cubic BaZrO$_3$ (100) covered by cubic SiGe (110) was studied in ML-r2SCAN+rVV10 (remark: this method failed a lab check), where its work of separation equals 1.02 J/m². Within ML-r2SCAN+rVV10, trigonal GeO$_2$ (10$\bar{1}$1) covered by HfO$_2$ (010) [Pbca] (remark: this method failed a lab check) is found to have a work of separation of 2.21 J/m². Within ML-r2SCAN+rVV10, cubic TbHg (110) covered by trigonal Se (10$\bar{1}$0) (remark: this method failed a lab check) is found to have a work of separation of 2.81 J/m². Within ML-r2SCAN+rVV10, trigonal SrMg$_2$Sb$_2$ (0001) covered by cubic BaTe (100) (remark: this method failed a lab check) is found to have a work of separation of 0.65 J/m². orthorhombic ScAlN$_2$ (100) [wurtzite (11-20)] covered by cubic YB$_6$ (111) was studied in ML-r2SCAN+rVV10 (remark: this method failed a lab check), where its work of separation equals 1.95 J/m². Within ML-r2SCAN+rVV10, I4/mmm Sr2TiO4(001) on P3m1 CuScS2(11-20) (remark: this method failed a lab check) is found to have a work of separation of 1.17 J/m². Within ML-r2SCAN+rVV10, cubic Ge (100) covered by orthorhombic Na$_2$S$_5$ (110) (remark: this method failed a lab check) is found to have a work of separation of 0.73 J/m². tetragonal Ga$_2$AsP (112) [zincblende (110)] covered by rhombohedral Bi (01$\bar{1}$2) was studied in ML-r2SCAN+rVV10 (remark: this method failed a lab check), where its work of separation equals 0.54 J/m². trigonal BaSb$_2$O$_6$ (11$\bar{2}$0) covered by cubic LaNi$_2$ (110) was studied in ML-r2SCAN+rVV10 (remark: this method failed a lab check), where its work of separation equals 3.61 J/m². Within ML-r2SCAN+rVV10, cubic Ni$_3$Ge (100) covered by face-centered cubic Al (100) (remark: this method failed a lab check) is found to have a work of separation of 5.21 J/m². cubic Li$_2$Te (111) covered by TiO$_2$ (110) [P4$_2$/mnm] was studied in ML-r2SCAN+rVV10 (remark: this method failed a lab check), where its work of separation equals 0.57 J/m². I4/mmm Pt2Si(112) on Amm2 KTaO3(010), fit 2 was studied in ML-r2SCAN+rVV10 (remark: this method failed a lab check), where its work of separation equals 0.94 J/m². P63/mmc PtSb(10-11) on Fm-3m PaN(111) was studied in ML-r2SCAN+rVV10 (remark: this method failed a lab check), where its work of separation equals 3.62 J/m². Within ML-r2SCAN+rVV10, P6/mmm YB2(10-10) on Pnma GeS(100), fit 2 (remark: this method failed a lab check) is found to have a work of separation of 2.19 J/m². Within ML-r2SCAN+rVV10, cubic Y$_2$O$_3$ (110) covered by CrSi2-type NbGe$_2$ (10$\bar{1}$0) (remark: this method failed a lab check) is found to have a work of separation of 1.63 J/m². Within ML-r2SCAN+rVV10, cubic Ni$_3$Ge (111) covered by rhombohedral AlF$_3$ (0001) (remark: this method failed a lab check) is found to have a work of separation of 1.03 J/m². Within ML-r2SCAN+rVV10, P63/mmc InSe(0001) on Pca21 ZrO2(110) (remark: this method failed a lab check) is found to have a work of separation of 0.42 J/m². Within ML-r2SCAN+rVV10, cubic Laves phase MgCu$_2$ (111) covered by CuAu-type NbIr (101) (remark: this method failed a lab check) is found to have a work of separation of 3.71 J/m². orthorhombic LiB$_3$O$_5$ (210) covered by tetragonal TlInSe$_2$ (100) was studied in ML-r2SCAN+rVV10 (remark: this method failed a lab check), where its work of separation equals 0.33 J/m². Within ML-r2SCAN+rVV10, tetragonal Ba$_2$HfS$_4$ (001) covered by face-centered cubic Pb (100) (remark: this method failed a lab check) is found to have a work of separation of 0.49 J/m². Within ML-r2SCAN+rVV10, rhombohedral BaSiF$_6$ (10$\bar{1}$0) covered by tetragonal ZrSiS (001) (remark: this method failed a lab check) is found to have a work of separation of 0.29 J/m². cubic BaNbO$_3$ (111) covered by orthorhombic PbO (100) was studied in ML-r2SCAN+rVV10 (remark: this method failed a lab check), where its work of separation equals 1.33 J/m². tetragonal TaO$_2$ (110) covered by hexagonal Mg (0001) was studied in ML-r2SCAN+rVV10 (remark: this method failed a lab check), where its work of separation equals 1.20 J/m². Within ML-r2SCAN+rVV10, cubic CsBr (110) covered by hexagonal Na$_3$As (0001) (remark: this method failed a lab check) is found to have a work of separation of 0.37 J/m². C2/m Ni3Sn4(001) on P63/mmc CuScO2(11-20) was studied in ML-r2SCAN+rVV10 (remark: this method failed a lab check), where its work of separation equals 1.10 J/m². Within ML-r2SCAN+rVV10, Pnma SrCaGe(001) on Fd-3m CoAl2O4(100) (remark: this method failed a lab check) is found to have a work of separation of 2.41 J/m². Within ML-r2SCAN+rVV10, Fm-3m TiN(100) on I4/mmm MoGe2(001) (remark: this method failed a lab check) is found to have a work of separation of 1.59 J/m². high-temperature hexagonal BaAl$_2$O$_4$ (0001) covered by orthorhombic PdSi (011) was studied in ML-r2SCAN+rVV10 (remark: this method failed a lab check), where its work of separation equals 1.72 J/m². orthorhombic PtO$_2$ (100) covered by trigonal SiO$_2$ (10$\bar{1}$0), coincidence cell 2 was studied in ML-r2SCAN+rVV10 (remark: this method failed a lab check), where its work of separation equals 3.28 J/m². orthorhombic SrCaGe (001) covered by body-centered cubic Nb (111) was studied in ML-r2SCAN+rVV10 (remark: this method failed a lab check), where its work of separation equals 1.98 J/m². Within ML-r2SCAN+rVV10, tetragonal Mo$_2$B (211) covered by tetragonal CoSn$_2$ (101) (remark: this method failed a lab check) is found to have a work of separation of 2.87 J/m². Within ML-r2SCAN+rVV10, Fm-3m ThN(100) on P4/mmm CuAu(101) (remark: this method failed a lab check) is found to have a work of separation of 2.39 J/m².